Surrogate-model predictions for known or invented materials (not calculations)

Task: estimate the ML-r2SCAN result for a-Fe₁₉P₈₁ (remark: a learned potential made the glass).
Answer: density 4.24 g/cm3